Estimates, from a fitted model

For each compound: ML-estimated relative permittivity; ML-estimated band gap [electronvolts]; ML-estimated coefficient of thermal conductivity [W/(cm K)]
MnCoTeO<sub>6</sub> 13.3 1.50 0.060
K<sub>3</sub>AuCl<sub>6</sub> 6.0 1.96 0.0083
Nd<sub>0.3</sub>Tb<sub>0.7</sub>ScO<sub>3</sub> 22.9 5.46 0.0214
EuZrTaO<sub>6</sub> 27.1 3.67 0.0390
NaLiMoO<sub>4</sub> 6.1 4.44 0.0243
Zr<sub>3</sub>SnS<sub>8</sub> (Pbcn, No. 60) 21.2 1.54 0.0281
H<sub>3</sub>Bi 10.0 2.29 0.0412
CsLi3Pb3O6 21.0 2.42 0.0111
Y<sub>3</sub>Zn<sub>2</sub>Ga<sub>5</sub>Mo<sub>2</sub>O<sub>18</sub> 13.7 2.78 0.0244
Al4Bi2Se6O27 12.0 3.98 0.0195
Ba<sub>2</sub>Mg<sub>3</sub>As<sub>4</sub>O<sub>15</sub> 9.7 5.01 0.0226
Ba<sub>2</sub>Yb<sub>0.3</sub>Lu<sub>0.7</sub>NbPr<sub>0.018</sub>O<sub>6.04</sub> 36.6 3.58 0.0288
Mn<sub>0.1</sub>Co<sub>0.9</sub>Sb<sub>2</sub>O<sub>4</sub> 10.7 2.40 0.0244
Y<sub>2</sub>MgSnO<sub>6</sub> 14.5 5.03 0.0412
Cs<sub>4</sub>F<sub>8</sub>Ti 8.8 5.00 0.0073
Ba<sub>2.97</sub>CaSr<sub>0.03</sub>Nb<sub>2</sub>O<sub>9</sub> 44.1 3.75 0.0221
Rb<sub>2</sub>LaNb<sub>2</sub>O<sub>7</sub>F (P4/mmm, No. 123) 42.0 3.59 0.0128
Ca₂Er₂GeO₇ 14.2 5.37 0.0238
Ca<sub>4</sub>Er<sub>0.95</sub>Tl<sub>0.05</sub>B<sub>3</sub>O<sub>10</sub> 10.6 5.52 0.0220
SbO<sub>2</sub>F 12.1 3.57 0.111
Fe<sub>1.9</sub>Cu<sub>0.1</sub>VHO<sub>5</sub> 16.3 1.39 0.0372
Mg9CdAgAs7 16.0 1.62 0.0197
Sr<sub>2</sub>TbNb<sub>0.95</sub>Ta<sub>0.05</sub>La<sub>0.018</sub>O<sub>6.04</sub> 29.1 3.84 0.0206
Rb<sub>6</sub>TeO<sub>6</sub> 8.4 2.89 0.0095